Note: every value here is a machine-learned estimate of the named method's result; none was calculated or measured. Some random noise has been added.

Note that the ML-estimated HSE06 binding energy (cost of moving the two defects far apart, all species neutral) for a single Pd atom replacing B paired with one Hf atom in an interstitial position at nearest-neighbour distance in BAs (F-43m) is 1.8 eV.
Note on the Te_O substitutional defect as a nearest neighbour of a single Ag atom replacing Hf in monoclinic HfO2: neutral binding energy (referenced to the two isolated neutral defects, positive if pairing is favoured) with ML-estimated HSE06 is 3.7 eV.
This section concerns the nearest-neighbour configuration of H on the N sublattice and the Mn-on-Al substitution in wurtzite AlN (remark: all defects neutral), whose pairwise binding energy in ML-estimated HSE06 is 1.1 eV.
For a pair of adjacent defects in CaF2 comprising Pd substituting for Ca and the W interstitial, the ML-estimated HSE06 pair binding strength (energy by which the neutral pair lies below its separate neutral constituents) is about 4.4 eV.
Estimated pair dissociation energy (energy needed to split the neutral pair into isolated neutral defects) for one Al atom in an interstitial position next to the Te_O substitutional defect in rutile SnO2 (ML-estimated HSE06): about -0.1 eV.
Q: What is the ML-estimated HSE06 binding energy (separated minus paired, all defects neutral) for the W-on-Ga substitution next to a single Ti interstitial in wurtzite GaN? A: about 0.6 eV.
Based on ML-estimated HSE06, the defect-pair binding energy (all species neutral, positive for attraction) for a defect pair in hafnon, HfSiO4 with substitutional Cl on the O site next to Nb on the Si sublattice is estimated at 1.63 eV.
Here the binding energy (cost of moving the two defects far apart, all species neutral) for the 1NN complex of substitutional S on the O site with P at a site normally held by Sn in SnO (P4/nmm) is given by ML-estimated HSE06 as about 0.85 eV.
The ML-estimated HSE06 prediction for the pairing energy (isolated neutral defects minus neutral pair, positive if bound) of the first-neighbour pair formed by C on the Se sublattice and interstitial Hf in ZnSe is about 4.7 eV.
ML-estimated HSE06 | Li at an interstitial site and interstitial Pd on neighbouring sites in anatase TiO2 | pairing energy (isolated neutral defects minus neutral pair, positive if bound) | 0.8 eV
Note on the Zr-on-Zn substitution with substitutional Sn on the Zn site as its nearest neighbour in zinc-blende ZnSe: pair stabilization energy (energy saved by combining two neutral defects into a neutral complex) with ML-estimated HSE06 is 0.9 eV.
For the pairwise binding energy of the first-neighbour pair formed by the Co-on-Mo substitution and a single N atom replacing S in bulk 2H-MoS2 (remark: all defects neutral), ML-estimated HSE06 yields 0.0 eV.
Next is the P-on-As substitution and one Al atom in an interstitial position on neighbouring sites in InGaAs2 (P-4m2), where ML-estimated HSE06 puts the pair dissociation energy (energy needed to split the neutral pair into isolated neutral defects) at 0.43 eV.
The ML-estimated HSE06 neutral-pair binding energy (positive when the pair is more stable than its separate neutral parts) for the first-neighbour pair formed by Be at a site normally held by Zn and Li substituting for Zn in crystalline InGaZnO4, with Ga and Zn ordered in rows is about 0.8 eV.
With ML-estimated HSE06, the pair binding energy for the nearest-neighbour pair of one vanadium atom in an interstitial position and the Sn-on-Ge substitution in quartz-type GeO2 (remark: all defects neutral) is about 1.1 eV.
Evaluating the neutral-pair binding energy for Ga substituting for Mo with the B-on-Mo substitution as its nearest neighbour in monolayer MoSe2 with ML-estimated HSE06 gives 1.3 eV.
